Estimates from a network trained on simulations for possibly hypothetical materials.

We ran ML-r2SCAN+U on Mg2W3O8 (space group Amm2) and found that its estimated volume deformation potential of the minimum direct band gap is 0.00 eV. When Na4V2S6 (space group C2/m) is calculated with ML-r²SCAN, the estimated volume deformation potential of the minimum direct band gap is 0.38 eV. We ran ML-r²SCAN on BiTe₃Tm (space group P2₁/m) (remark: 4f levels left out) and found that its estimated volume deformation potential of the minimum direct band gap is 1.11 eV. We ran ML-r²SCAN on AgZnNbO4 (space group P21/c) and found that its estimated volume deformation potential of the minimum direct band gap is 0.29 eV. When HgMgTe2 (space group P3m1) is calculated with ML-r2SCAN+rVV10, the estimated volume deformation potential of the minimum direct band gap is -2.81 eV. When La₂PbS₄ (space group Pnma) is calculated with ML-r2SCAN+rVV10, the estimated volume deformation potential of the minimum direct band gap is 1.84 eV. We ran ML-r²SCAN on AgCl₄Na (space group I4/mcm) and found that its estimated volume deformation potential of the minimum direct band gap is 1.02 eV. We ran ML-r2SCAN+rVV10 on PaO(CO₃)(OH) (space group P3̄m1) and found that its estimated volume deformation potential of the minimum direct band gap is -1.08 eV. We ran ML-r²SCAN on Co2CuWO6 (space group P21/c) and found that its estimated volume deformation potential of the minimum direct band gap is 1.06 eV. We ran ML-r2SCAN+rVV10 on CsK₂O₈P₂Sc (space group P3̄m1) and found that its estimated volume deformation potential of the minimum direct band gap is -1.91 eV. We ran ML-r²SCAN on CaF₁₂Ir₂Mg (space group P3̄1c) and found that its estimated volume deformation potential of the minimum direct band gap is 0.05 eV. When As₄GeIn₄P₂Zn (space group P2₁/c) is calculated with ML-r²SCAN, the estimated volume deformation potential of the minimum direct band gap is -5.02 eV. We ran ML-r²SCAN on BaZnSiO4 (space group Cmcm) and found that its estimated volume deformation potential of the minimum direct band gap is -3.67 eV. We ran ML-r2SCAN+U on TiMn3Sn3WO16 (space group Cm) and found that its estimated volume deformation potential of the minimum direct band gap is 0.71 eV. When C₂Na₂O₄ (space group P2₁/c) is calculated with ML-r²SCAN, the estimated volume deformation potential of the minimum direct band gap is 0.98 eV. When Cu2CaF6 (space group Pnnm) is calculated with ML-r²SCAN, the estimated volume deformation potential of the minimum direct band gap is 1.42 eV. We ran ML-r2SCAN+U on CoF₂O (space group P1) and found that its estimated volume deformation potential of the minimum direct band gap is 0.86 eV. When AgAs₂O₈RbZn₂ (space group P3m1) is calculated with ML-r²SCAN, the estimated volume deformation potential of the minimum direct band gap is -0.21 eV. When Li₂O₂ (space group R3m) is calculated with ML-r²SCAN, the estimated volume deformation potential of the minimum direct band gap is -1.00 eV. When Na2PbGeO4 (space group I-42m) is calculated with ML-r²SCAN, the estimated volume deformation potential of the minimum direct band gap is -0.02 eV. We ran ML-r2SCAN+U on HfNiO₃ (space group R3̄) and found that its estimated volume deformation potential of the minimum direct band gap is 0.02 eV. We ran ML-r²SCAN on K₂O₆TeZr (space group R3̄) and found that its estimated volume deformation potential of the minimum direct band gap is -7.94 eV. We ran ML-r²SCAN on GeV16Si7O56 (space group R-3) and found that its estimated volume deformation potential of the minimum direct band gap is -1.08 eV. We ran ML-r2SCAN+rVV10 on Na4Zn3S5 (space group Pnma) and found that its estimated volume deformation potential of the minimum direct band gap is -2.81 eV.